Properties predicted by machine learning:

Gd6SO12 in R-3, no. 148; ML-HSE; predicted smallest direct band-gap energy Eg,dir 4.77 eV
P42/mnm RuO2(110) on P4/mmm CuAu(110); ML-r2SCAN+rVV10; interfacial contact potential 0.59 eV
Y4ZrRhGe4 in P4/mmm, no. 123; ML-r²SCAN; crystallographic density Dx 6.40 g/cm^3
MoNa3BrCl2O3 in C2/c, no. 15; ML-r²SCAN; Fröhlich electron-phonon coupling parameter for holes 9.9
ReAgBaF7 in Pnma, no. 62; ML-r2SCAN shifted to the HSE06 gap; Vd 58.5
SnNa3Ge3O9F in C2/m, no. 12, at 300 K; ML-r²SCAN; κL along c 2.50 W/(m K)
Mo5Zr4 in C2/m, no. 12; ML-r²SCAN; elastic stiffness C11 242 GPa
SnTa21Ba37C7O4 in P21, no. 4; ML-r2SCAN+rVV10; first-moment Debye temperature 258 K
YSiS3 in P21/c; ML-r2SCAN shifted to the HSE06 gap; double refraction for 589 nm light 0.054
Ba2P2Se6 in P21/c, no. 14, Cl_Se, in the growth that favours it most; ML-r2SCAN+rVV10 with HSE06 band edges (remark: further charges may be stable); formation energy E_f of the defect with charge +1 for a Fermi level at the top of the valence band -0.07 eV
UY6O12 in R-3, no. 148; ML-r²SCAN; F_vib(298 K) 32 meV atom⁻¹
Pd2NbYSe5 in C2/m, no. 12; ML-r2SCAN+rVV10 (remark: probably metallic, and in good metals electrons carry most of the heat); minimum lattice thermal conductivity 0.470 W/(m K)
LiInPo2 in I-42d; ML-r2SCAN shifted to the HSE06 gap + spin-orbit coupling; refractive index perpendicular to the c axis at 589 nm 3.35
Rb2Pd2GeS4 in P2/c; ML-HSE; optical anisotropy Δn 0.497
AuHg10Th3Li3Sr in P-6, no. 174; ML-r²SCAN; elastic stiffness C13 44 GPa
ScAgMgPo2S in Cmcm, no. 63; ML-r²SCAN; ωLO,max at Γ 328 cm^-1
CuZnFe4O8 in F-43m; ML-r2SCAN+U; largest site-resolved magnetic moment 4.0 μB
Sr4AsCl5 in Immm, no. 71; ML-r2SCAN+rVV10; density of states effective mass for electrons 0.88 m_0
InAu2Zn9 in P4/mmm, no. 123; ML-r²SCAN; universal anisotropy index A^U 3.7
Rh2Li10H7 in Pmm2, no. 25; ML-r²SCAN; ρ·λ 34.0 ×10⁻¹⁶ Ω m²
Hg0.25Cd0.75S/In0.25Al0.75As on GaAs(110); ML-HSE06 + spin-orbit coupling; predicted energy gap of Hg0.25Cd0.75S 1.57 eV
SnMg3Rb8Sb6 in P4/nmm, no. 129; ML-r2SCAN+rVV10 shifted to the HSE06 gap; refractive index n (λ = 589 nm) 3.26
IrCoV in P63/mmc, no. 194; ML-r²SCAN; imaginary dielectric function ε2 (interband only) at 1.25 eV 40.5
Cu4SiNi6Ag2Pt2Se8 in I4mm, no. 107; ML-r²SCAN; maximum plasma frequency 2.95 eV
V2Te2O9 in P21/c; ML-r2SCAN shifted to the HSE06 gap; double refraction for 589 nm light 0.203
GaMn2S in R3m, no. 160; ML-r²SCAN; root mean square (RMS) electron velocity on the Fermi surface 3.37 ×10⁵ m/s
HfLiO2 in P63/mmc, no. 194; ML-r²SCAN; elastic stiffness C12 98 GPa
Fe5AgO8 in P4332, no. 212; ML-r2SCAN+U; elastic stiffness C44 68.4 GPa
Gd3BCl3 in I4132, no. 214; ML-r²SCAN; intensity reflection coefficient at 550 nm 25.2 %
CaPdSe2O6 in R-3, no. 148; ML-r²SCAN; predicted smallest direct band-gap energy Eg,dir 1.86 eV
Ca2Hg2MgTe5 in I-4m2, no. 119; ML-r2SCAN and r2SCAN+rVV10; lattice contribution to the static dielectric constant 6.2
RuInUPr6O16 in P-1, no. 2, at 300 K; ML-r²SCAN; phonon frequency at which cumulative κ_lat reaches 90% of the total 147 cm^-1